Calculated results with some random noise added

1. rhombohedral LaAlO3, Hf atom at an interstitial site [+2], unpaired electrons: 2: approximate HSE06 (remark: In HSE06 the form with 0 unpaired electrons is 0.05 eV lower, and its own barrier is 2.66 eV) energy barrier for diffusion (excluding formation) (in all three dimensions) 2.62 eV